MgSe2O5 (space group Pbcn) (at 300 kelvin) was studied in ML-r2SCAN meta-GGA, where its lattice thermal conductivity equals 3.02 W/(m K).
Li2Sr2HfSe5 (space group C2/m) (at 300 K) was studied in ML-r2SCAN meta-GGA, where its lattice thermal conductivity equals 1.61 W/(m K).
Within ML-r²SCAN+U, FeCoGeO4 (space group Imma) (at 300 kelvin) is found to have a lattice thermal conductivity of 18.8 W/(m K).
MnSnSeO6 (space group P-31c) (at 300 K) was studied in ML-r²SCAN+U, where its lattice thermal conductivity equals 7.9 W/(m K).